Estimates from a network trained on simulations (not calculations).

At the ML-r2SCAN level, Fe₂Ag₂B₆As₂P (No. 14) shows a hydrostatic bulk modulus of 126 GPa.